{"compound": "YInO₃/Ba₀.₅Sr₀.₅TiO₃ heterostructure grown on SrZrO₃(001)", "method": "an ML model of a dielectric-dependent hybrid+SOC", "remark": "this method failed a lab check", "ΔE_c (second layer relative to the first layer) [eV]": -1.24}
{"compound": "K0.5Na0.5Ta0.75Nb0.25O3/CaZr0.75Ti0.25O3 on Ba0.5Pb0.5SnO3(001)", "method": "an ML model of a dielectric-dependent hybrid+SOC", "remark": "this method failed a lab check", "ΔE_c (second layer relative to the first layer) [eV]": 1.01}
{"compound": "SrHfO₃/K₀.₅Na₀.₅TaO₃ heterostructure grown on Ba₀.₅Pb₀.₅ZrO₃(001)", "method": "an ML model of a dielectric-dependent hybrid+SOC", "remark": "this method failed a lab check", "ΔE_c (second layer relative to the first layer) [eV]": -2.31}
{"compound": "β-(Al₀.₃₇₅Ga₀.₆₂₅)₂O₃/β-Al₀.₅In₀.₅GaO₃ heterostructure grown on β-Al₀.₅Ga₁.₅O₃(010)", "method": "an ML model of a dielectric-dependent hybrid+SOC", "remark": "this method failed a lab check", "ΔE_c (second layer relative to the first layer) [eV]": -0.97}
{"compound": "NaSbO₃/CaHfO₃ heterostructure grown on CaTiO₃(001)", "method": "an ML model of a dielectric-dependent hybrid+SOC", "remark": "this method failed a lab check", "ΔE_c (second layer relative to the first layer) [eV]": 3.49}
{"compound": "SrHf₀.₇₅Ge₀.₂₅O₃/YScO₃ heterostructure grown on La₀.₅Bi₀.₅Al₀.₇₅Sc₀.₂₅O₃(001)", "method": "an ML model of a dielectric-dependent hybrid+SOC", "remark": "this method failed a lab check", "ΔE_c (second layer relative to the first layer) [eV]": 0.71}
{"compound": "Sr₀.₅Pb₀.₅Zr₀.₇₅Hf₀.₂₅O₃/BiScO₃ heterostructure grown on BaHf₀.₇₅Sn₀.₂₅O₃(001)", "method": "an ML model of a dielectric-dependent hybrid+SOC", "remark": "this method failed a lab check", "ΔE_c (second layer relative to the first layer) [eV]": -1.04}
{"compound": "β-Al1.5Ga0.5O3/β-Al0.5In0.25Ga1.25O3 on β-Ga2O3(001)", "method": "an ML model of a dielectric-dependent hybrid+SOC", "remark": "this method failed a lab check", "ΔE_c (second layer relative to the first layer) [eV]": -1.07}
{"compound": "LaScO₃/Sr₀.₅Pb₀.₅HfO₃ heterostructure grown on PbHfO₃(001)", "method": "an ML model of a dielectric-dependent hybrid+SOC", "remark": "this method failed a lab check", "ΔE_c (second layer relative to the first layer) [eV]": -1.06}
{"compound": "SrHf0.5Ti0.5O3/CaHfO3 on NaNbO3(001)", "method": "an ML model of a dielectric-dependent hybrid+SOC", "remark": "this method failed a lab check", "ΔE_c (second layer relative to the first layer) [eV]": 1.79}
{"compound": "β-Al₁.₂₅In₀.₂₅Ga₀.₅O₃/β-(Al₀.₇₅In₀.₂₅)₂O₃ heterostructure grown on β-Al₀.₇₅Ga₁.₂₅O₃(001)", "method": "an ML model of a dielectric-dependent hybrid+SOC", "remark": "this method failed a lab check", "ΔE_c (second layer relative to the first layer) [eV]": 0.11}
{"compound": "β-(Al₀.₂₅Ga₀.₇₅)₂O₃/β-Al₀.₂₅In₀.₂₅Ga₁.₅O₃ heterostructure grown on β-Al₁.₅In₀.₅O₃(010)", "method": "an ML model of a dielectric-dependent hybrid+SOC", "remark": "this method failed a lab check", "ΔE_c (second layer relative to the first layer) [eV]": -0.50}
{"compound": "Ca₀.₅Pb₀.₅Zr₀.₅Ge₀.₅O₃/La₀.₅Y₀.₅AlO₃ heterostructure grown on LaAlO₃(001)", "method": "an ML model of a dielectric-dependent hybrid+SOC", "remark": "this method failed a lab check", "ΔE_c (second layer relative to the first layer) [eV]": 1.13}
{"compound": "Sr₀.₅Pb₀.₅HfO₃/Ba₀.₅Sr₀.₅HfO₃ heterostructure grown on BaSnO₃(001)", "method": "an ML model of a dielectric-dependent hybrid+SOC", "remark": "this method failed a lab check", "ΔE_c (second layer relative to the first layer) [eV]": 0.52}
{"compound": "SrHf₀.₇₅Ti₀.₂₅O₃/LaScO₃ heterostructure grown on LaInO₃(001)", "method": "an ML model of a dielectric-dependent hybrid+SOC", "remark": "this method failed a lab check", "ΔE_c (second layer relative to the first layer) [eV]": 1.46}
{"compound": "β-(Al₀.₁₂₅Ga₀.₈₇₅)₂O₃/β-Ga₂O₃ heterostructure grown on β-Al₀.₅In₀.₅GaO₃(001)", "method": "an ML model of a dielectric-dependent hybrid+SOC", "remark": "this method failed a lab check", "ΔE_c (second layer relative to the first layer) [eV]": -0.18}